Estimated by a model fitted to DFT

Crystal & Theory & Ideal work of separation (W$_{sep}$) [J m⁻²] \\
\hline
BaGeF$_{6}$(11-20)/InAs(110) & ML-estimated r2SCAN+rVV10 & 0.24 \\